We used a machine-learned model to estimate what the named method would give for every value below; these are not calculations or measurements. Some random noise has been added.

When the As–Hf complex (As_Si–Hfᵢ) in β-silicon nitride is treated with surrogate HSE, the binding energy of the complex (positive = bound) for neutral pair from neutral constituents is 1.4 eV.
With surrogate HSE, the binding energy (positive if they attract) (between neutral defects) for Ru on Zn's site next to interstitial Pd in zinc-blende ZnS (F-43m) is about 1.2 eV.
Question: For a substitutional gallium impurity at the cerium site next to an interstitial niobium atom (Ga_{Ce}–Nb_{i}) in ceria (CeO2) (Fm-3m), what is the pair binding energy for neutral defects (positive = bound) in surrogate HSE? Answer: about 2.0 eV.
We report the surrogate HSE association energy (neutral pair from neutral constituents, energy released on pairing) for an antimony substitutional on oxygen adjacent to an indium substitutional on hafnium (SbO–InHf) in zircon-type hafnium orthosilicate as about 2.9 eV.
In this work, the binding energy of the complex for neutral pair from neutral constituents (positive = bound) for a defect pair of Ti-site Ba and a Sr vacancy defect in tetragonal strontium titanate at the surrogate HSE level is about 1.43 eV.
For the Cd-Br pair (Cd_Zn–Br_Se) in ZnSe, the surrogate HSE complex binding energy for neutral pair from neutral constituents (energy cost of separating the pair) is about 0.8 eV.
In surrogate HSE, the Eb (energy cost of separating the pair) for neutral defects associated with the Fe-C pair (Feᵢ–C(O)) in zirconium silicate (I4₁/amd, #141) is 5.0 eV.
The surrogate HSE result for the Eb (positive means attraction) for neutral defects of a hydrogen–zinc defect pair (H_i–Zn_i) in beta-silicon nitride is about 1.85 eV.
Method: surrogate HSE; property: pair binding energy for neutral defects (energy cost of separating the pair); structure: F_O–Co_i in ZrSiO4 (I4_1/amd); value: -0.07 eV.
